- Bi2CdBeSe5 (space group #42): ML-DFT-r2SCAN electronic permittivity by r2SCAN 11.1
- Ni3TeIBr3Cl3 (space group #8): ML-DFT-r2SCAN electronic permittivity by r2SCAN 6.27
- In12Tl2Be5Si5As4P20 (space group #5): ML-DFT-r2SCAN electronic permittivity by r2SCAN 10.4
- CoCrP6Se3O25 (space group #146): ML-r2SCAN+U and HSE06 electronic permittivity 3.15
- Sn2K10N2O13 (space group #160): ML-DFT-HSE06 electronic permittivity 2.47
- potassium tetrafluoroferrate(III) (space group #63): ML-r2SCAN+U and HSE06 electronic permittivity 2.19
- Ba3Sb2P4 (space group #2): ML-DFT-r2SCAN electronic permittivity 9.6
- Sn2K2Se5 (space group #15): ML-DFT-HSE06 electronic permittivity 5.77
- Cs4CuGaTe4 (space group P-42m): ML-r2SCAN and r2SCAN+rVV10 electronic permittivity 5.18
- Al2Ge2S7 (space group Pmn21): ML-DFT-r2SCAN electronic permittivity by r2SCAN 4.77
- MgAl2C2 (space group Pnnm): ML-DFT-HSE06 electronic permittivity 7.03
- CrRb3F7 (space group #127): ML-r2SCAN+U and HSE06 electronic permittivity 2.21